Estimates from a network trained on simulations (not calculations):

Ir3Zr on amorphous Al2O3 by ML-r2SCAN (remark: a learned potential made the glass; this method failed a lab check) => gate electrode EWF 4.44 eV
Ba3Ta on amorphous Al2O3 by ML-r2SCAN (remark: a learned potential made the glass; this method failed a lab check) => gate electrode EWF 3.26 eV